# Output of a DFT surrogate for real and hypothetical materials (not first-principles results)

ML-r2SCAN+rVV10 predicts that Ni<sub>3</sub>SnS<sub>5</sub> (#2) has an energy of formation of -0.45 eV per atom.

ML-r2SCAN meta-GGA predicts that CsKHfO<sub>3</sub> (#62) has a shear modulus of 23.3 GPa.

ML-r2SCAN meta-GGA gives Ag<sub>2</sub>TiSe<sub>3</sub> (#12) (for T = 300 K) an isotopically pure lattice thermal conductivity of 0.69 W/(m K).

ML-HSE06 + SOC gives the interface of InAs<sub>0.5</sub>P<sub>0.5</sub> with In<sub>0.75</sub>Ga<sub>0.25</sub>As<sub>0.375</sub>Sb<sub>0.625</sub> on GaAs(110) (remark: this method failed a lab check) an electron barrier from the first layer into the second of -0.08 eV.

ML-RPBE predicts that the (30-31) surface of LiBC (P-6m2) has an adsorption energy of O by RPBE of -0.75 eV.

ML-r2SCAN meta-GGA gives SmNi5Ge2B2 (Cmce) (remark: 4f levels left out) a predicted band gap of 0.00 eV.

ML-r2SCAN+rVV10 gives the Pt<sub>3</sub>Sn(111)–ML PbI<sub>2</sub> interface a unrelaxed work of separation of 0.34 J/m².

ML-r2SCAN+U gives La2UBeGaO8 (R-3) a predicted band gap of 2.72 eV.

ML-GGA-PBEsol gives Sc6In5C2N3 (P4mm) a shear modulus of 57 GPa.

ML-HSE06 + SOC predicts that the interface of InAs with In<sub>0.375</sub>Al<sub>0.625</sub>As<sub>0.4375</sub>Sb<sub>0.5625</sub> on AlSb(001) (remark: this method failed a lab check) has an electron barrier from the first layer into the second of 1.05 eV.

ML-r2SCAN meta-GGA predicts that melt-quenched amorphous GeO<sub>2</sub>-Y<sub>2</sub>O<sub>3</sub>-Al<sub>2</sub>O<sub>3</sub> (molar ratio 64.9:21.6:13.5) (remark: a learned potential made the glass) has a predicted gap with tail states of 3.92 eV.

ML-r2SCAN+rVV10 gives ScGe<sub>2</sub>(001) (Cmcm)/CaF<sub>2</sub>(111) (Fm-3m) (remark: this method failed a lab check) a work of separation of 0.57 J/m².